These calculated values have been blurred a little, so none is exact.

For the shift of the electron barrier of interstitial As in the amorphous film of an a-Ti0.50Si0.50/Si contact (site 3, 1 Ti and 6 Si neighbors, wide sample 2), approximate HSE06 + SOC yields 0.15 eV.
If approximate HSE06 + SOC is used for Ga substituting for Si in plane 3 (site 3, 4 Si neighbors) at the a-Ni0.50Si0.50/Si interface, sample 4, the resulting shift of the electron barrier is 0.4 eV.
With approximate HSE06 + SOC, the shift of the electron barrier for Al for Si in plane 3 (site 1, with 3 Ge and 1 Si as neighbours) at a contact of amorphous Ti0.50(Si,Ge)0.50 on Si0.5Ge0.5, sample 4 is about 0.2 eV.
System: substitutional S on Si site 5 (3 Ti and 2 Si neighbours) in plane 1 of the a-Ti0.50Si0.50/Si contact (wide sample 4); functional: approximate HSE06 + SOC; shift of the electron barrier: about 0.00 eV.
At the approximate r2SCAN (Ansatz, on VASP's structure) level, the shift of the electron barrier for Se substituting for Si in plane 2 (site 2, 4 Si neighbors) at the a-Ni0.50Si0.50/Si interface, sample 4 is -0.62 eV.
Checked the approximate r2SCAN (VASP, unrelaxed, k points: 4) shift of the electron barrier for B for Ge in the film (site 5, with 5 Ti and 3 Ge as neighbours) at a contact of amorphous Ti0.50Ge0.50 on Ge, sample 3 and got about -0.03 eV.
In this work, the shift of the electron barrier for the selenium dopant replacing silicon at film site 8, next to 7 Ti and 2 Si atoms, in sample 11 of an amorphous Ti0.50Si0.50 contact to silicon at the approximate r2SCAN (VASP, relaxed) level is -0.18 eV.
Here the shift of the electron barrier for Ga for Si in the film (site 4, with 6 Ti, 2 Ge and 2 Si as neighbours) at a contact of amorphous Ti0.62(Si,Ge)0.38 on Si0.5Ge0.5, sample 4 is given by approximate HSE06 + SOC as -0.03 eV.
Checked the approximate HSE06 + SOC shift of the electron barrier for sample 4 of Si0.5Ge0.5 contacted by amorphous Ti0.50(Si,Ge)0.50 with the Si atom at site 1 of plane 3 (adjacent to 3 Ge and 1 Si) replaced by In and got 0.3 eV.
Approximate r2SCAN (VASP, relaxed) | Sn substituting for Si in plane 4 (site 1, 4 Si neighbors) at the a-Zr0.50Si0.50/Si interface, sample 2 | shift of the electron barrier | about -0.1 eV
The entry for Sb for Si in plane 1 (site 2, with 1 Ti and 4 Si as neighbours) at a contact of amorphous Ti0.50Si0.50 on Si, wide sample 9 records the approximate HSE06 (Ansatz, unrelaxed, spin orbit: False) shift of the electron barrier as 0.08 eV.
Note on As_Si at the a-Ti0.50Si0.50/Si contact (plane 5, site 3, 4 Si neighbours, wide sample 1): shift of the electron barrier with approximate r2SCAN (VASP, relaxed) is -0.28 eV.
Turning to In for Si in plane 1 (site 1, with 3 Ti and 3 Si as neighbours) at a contact of amorphous Ti0.50Si0.50 on Si, sample 11, the approximate r2SCAN (Ansatz, unrelaxed, k points: 4, spin orbit: False) shift of the electron barrier amounts to about 0.1 eV.
Note on B_Ge at the a-Ti0.50(Si,Ge)0.50/Si0.5Ge0.5 contact (plane 3, site 3, 2 Ge + 2 Si neighbours, sample 1): shift of the electron barrier with approximate r2SCAN (Ansatz, unrelaxed) is 0.68 eV.
Question: For As for Ge in the film (site 5, with 3 Ti and 2 Si as neighbours) at a contact of amorphous Ti0.33(Si,Ge)0.67 on Si0.5Ge0.5, sample 3, what is the shift of the electron barrier in approximate r2SCAN (VASP, relaxed)? Answer: about 0.02 eV.
